Surrogate-model predictions

Crystal & Case & Functional & Remark & Charge-state transition level (+/0) referenced to the VBM [eV] \\
\hline
baddeleyite-type HfO2 & N(i)-Ni(i) associate & estimated HSE06 & shallow levels aren't counted & 2.56 \\